# Approximate values from a learned model (not first-principles results)

[ML-r2SCAN and r2SCAN+rVV10] Li2HgI4 (space group I-42m): highest polar longitudinal frequency = 327 cm-1